Task: estimate the ML-r²SCAN+rVV10 with HSE06 band edges result for P6_3/mmc TaS2(0001) on top of F-43m MgSe(111)A, fit 2 (remark: this method failed a lab check).
Answer: φ_Bn 3.1 eV

Q: What does ML-r²SCAN+rVV10 with HSE06 band edges give for Pm-3m SrTl(100) on top of Fm-3m NaF(100) (remark: this method failed a lab check)?
A: The φ_Bn is 2.8 eV.

Q: What does ML-r²SCAN+rVV10 with HSE06 band edges give for P6_3/mmc Cd(0001) on top of R-3m CaGa2As2(10-14) (remark: this method failed a lab check)?
A: The φ_Bn is 0.8 eV.

Task: estimate the ML-r²SCAN+rVV10 with HSE06 band edges result for P6_3/mmc Zr3Al3C5(0001) on top of I4/mmm Ba4As2O(001) (remark: this method failed a lab check).
Answer: φ_Bn 0.0 eV